formula; space group; case; theory; remark; (0/−) acceptor level above the valence band [eV]
SbO(PO4); P212121, No. 19; O-site vacancy; ML-r2SCAN with HSE06 band edges; further charges may be stable; 4.07
BaTe3; P-421m; N on Te's site; ML-r2SCAN+rVV10 with HSE06 band edges; further charges may be stable; 0.63
PrOF; P4/nmm, No. 129; F-site vacancy; ML-DD-RSH-CAM; "further charges may be stable; 4f levels left out"; 6.49
ThTiO4; P21; Th vacancy; ML-r2SCAN with HSE06 band edges; further charges may be stable; 1.38
KRuInH6; P312; K vacancy; ML-HSE06; further charges may be stable; 0.83
YNb3O9; Pnma; Nb vacancy; ML-HSE06; further charges may be stable; 1.56
Sr3W2O3N4; P-6, No. 174; W antisite on the N site; ML-DD-RSH-CAM; further charges may be stable; 2.87
Ga4GeO8; C2/m; Sb on Ge's site; ML-r2SCAN with HSE06 band edges; further charges may be stable; 4.01